Surrogate-model predictions

When S substituting for Se complexed with Ti substituting for Zn in SeZn is calculated with ML-predicted HSE, the binding energy E_b (S_Se (q = 0) + Ti_Zn (q = +2) ⇌ (S_Se-Ti_Zn) (q = +2), > 0 is attractive) is 0.01 eV.
We ran ML-estimated HSE on Mn on Al's site next to interstitial H in wurtzite AlN (space group P63mc) and found that its binding energy E_b (Mn_Al (q = -1) + H_i (q = +1) ⇌ (Mn_Al-H_i) (q = 0), > 0 is attractive) is 1.31 eV.
When F substituting for O complexed with Na substituting for Hf in orthorhombic HfO2 (space group No. 29) is calculated with ML-estimated HSE, the binding energy E_b (F_O (q = +1) + Na_Hf (q = +1) ⇌ (F_O-Na_Hf) (q = +2), > 0 is attractive) is 0.49 eV.
We ran ML-predicted HSE on Ga substituting for O complexed with N substituting for O in quartz (O2Si) (space group No. 154) and found that its binding energy E_b (Ga_O (q = +1) + N_O (q = 0) ⇌ (Ga_O-N_O) (q = +1), > 0 is attractive) is 2.65 eV.
When I substituting for O complexed with Si substituting for O in wurtzite BeO is calculated with ML-HSE, the binding energy E_b (I_O (q = +1) + Si_O (q = -1) ⇌ (I_O-Si_O) (q = 0), > 0 is attractive) is 1.63 eV.
We ran ML-HSE on K on Ga's site next to interstitial H in wurtzite GaN (space group P63mc) and found that its binding energy E_b (neutral pair from neutral constituents, > 0 is attractive) is 3.96 eV.
When Ag substituting for Si complexed with Te substituting for N in orthorhombic N2OSi2 (space group No. 36) is calculated with surrogate HSE, the binding energy E_b (Ag_Si (q = -1) + Te_N (q = +1) ⇌ (Ag_Si-Te_N) (q = 0), > 0 is attractive) is 2.81 eV.
We ran ML-HSE on Ta substituting for Zn complexed with a Ga vacancy in monoclinic GaInO4Zn (space group No. 10) (an ordered alloy) and found that its binding energy E_b (Ta_Zn (q = +3) + V_Ga (q = -2) ⇌ (Ta_Zn-V_Ga) (q = +1), > 0 is attractive) is 2.77 eV.
We ran estimated HSE on interstitial Cu complexed with interstitial F in GaP and found that its binding energy E_b (Cu_i (q = +1) + F_i (q = +1) ⇌ (Cu_i-F_i) (q = +2), > 0 is attractive) is -0.1 eV.
We ran ML-estimated HSE on Pt substituting for C complexed with Ti substituting for Si in 4H-CSi and found that its binding energy E_b (Pt_C (q = +3) + Ti_Si (q = 0) ⇌ (Pt_C-Ti_Si) (q = +3), > 0 is attractive) is 0.9 eV.
When substitutional N complexed with interstitial N in cubic C (space group No. 227) is calculated with ML-predicted HSE, the binding energy E_b (N_C (q = +1) + N_i (q = -1) ⇌ (N_C-N_i) (q = 0), > 0 is attractive) is 4.12 eV.
We ran estimated HSE on Al substituting for Ti complexed with Y substituting for Ti in anatase O2Ti (space group No. 141) and found that its binding energy E_b (Fermi level at the conduction band minimum, > 0 is attractive) is -0.01 eV.